Values estimated by a neural network for materials that may not exist (not simulated directly).

According to an ML model of the study of adsorption in HSE06 (starting from r2SCAN's structures), Y$_3$Ni$_{18}$Sn$_{17}$P$_3$(11-20) surface (No. 160) has an energy of hydrogen adsorption with the Heyd–Scuseria–Ernzerhof (HSE06) functional of -0.59 eV.
At the ML model of the study of adsorption in HSE06+D4 (starting from r2SCAN+rVV10's structures) level, the (101) surface of In2Te2S (Imm2) shows an adsorption energy E$_{ads}$ of CO calculated using HSE06 with the D4 dispersion correction of -0.37 eV.
At the ML-r2SCAN level, Hf$_4$N$_5$(201) surface (No. 12) shows a H$_2$O adsorption energy (r2SCAN) of -1.07 eV.
At the ML-r2SCAN level, Ca$_8$Mg$_2$Au(010) surface (No. 12) shows an O adsorption energy (r2SCAN) of -3.15 eV.
According to an ML model of the study of adsorption in HSE06 (starting from r2SCAN's structures), Hf$_2$ZrGaC(130) surface (No. 63) has an energy of chlorine adsorption with the Heyd–Scuseria–Ernzerhof (HSE06) functional of -2.81 eV.
According to ML-RPBE, V$_6$AlSb(111) surface (No. 200) has a RPBE adsorption energy of H of -0.97 eV.
According to ML-r2SCAN, the (001) surface of UCoBi5 (P4/mmm) has an OOH adsorption energy (r2SCAN) of 3.40 eV.
According to ML-r2SCAN, Rh$_2$AlSi(110) surface (No. 225) has a H adsorption energy (r2SCAN) of -0.30 eV.
At the ML-RPBE level, the (103) surface of YOs2P2 (P4/nmm) shows a RPBE adsorption energy of O of -0.88 eV.
At the ML model of the study of adsorption in HSE06 (starting from r2SCAN's structures) level, Fe$_2$Ni$_{12}$Sn$_3$Rh$_3$(0001) surface (No. 163) shows an energy of oxygen adsorption with the Heyd–Scuseria–Ernzerhof (HSE06) functional of 0.99 eV.
According to ML-BEEF-vdW, on RPBE's structures, Cu$_5$Br$_6$(123) surface (No. 71) has an adsorption energy ΔE_O calculated with the BEEF-vdW functional of 2.11 eV.
At the ML-RPBE level, Nd$_3$As$_2$Te(10-12) surface (No. 164) shows a RPBE adsorption energy of C of 3.76 eV.
At the ML-r2SCAN level, FeRh$_2$Se$_2$(110) surface (No. 72) shows a H adsorption energy (r2SCAN) of -0.21 eV.
At the ML model of the study of adsorption in HSE06 (starting from r2SCAN's structures) level, CdAlSiAs$_3$(010) surface (No. 9) shows an energy of oxygen adsorption with the Heyd–Scuseria–Ernzerhof (HSE06) functional of 0.17 eV.
According to ML-RPBE, MgNi$_2$In(111) surface (No. 225) has a RPBE adsorption energy of H of -0.49 eV.
At the ML-RPBE level, the (11-20) surface of Nb5Cu3 (R3m) shows a RPBE adsorption energy of S of -3.13 eV.
According to ML-RPBE, the (112) surface of NiTh5N4 (Cmcm) has a RPBE adsorption energy of H of -0.65 eV.
According to ML-RPBE, the (100) surface of LaAg4In8 (I4/mmm) has a RPBE adsorption energy of S of -1.17 eV.
According to an ML model of the study of adsorption in HSE06 (starting from r2SCAN's structures), Y$_2$AuIn(112) surface (No. 123) has an energy of hydrogen adsorption with the Heyd–Scuseria–Ernzerhof (HSE06) functional of -0.75 eV.
According to ML-RPBE, Hf$_3$Se$_2$(001) surface (No. 139) has an OH adsorption energy (RPBE) of 1.03 eV.
At the ML-RPBE level, Y$_3$Hf$_3$TiN$_8$(0001) surface (No. 166) shows a RPBE adsorption energy of H of -0.79 eV.
At the ML model of the study of adsorption in HSE06+D4 (starting from r2SCAN's structures) level, Pt$_2$ZnAl(100) surface (No. 123) shows an adsorption energy E$_{ads}$ of CO calculated using HSE06 with the D4 dispersion correction of -1.13 eV.
According to an ML model of the study of adsorption in HSE06 (starting from r2SCAN's structures), LuHfC$_2$(10-14) surface (No. 166) has an energy of hydrogen adsorption with the Heyd–Scuseria–Ernzerhof (HSE06) functional of -1.67 eV.
At the ML-r2SCAN level, V$_2$NiS$_6$(0001) surface (No. 164) shows a H adsorption energy (r2SCAN) of -0.18 eV.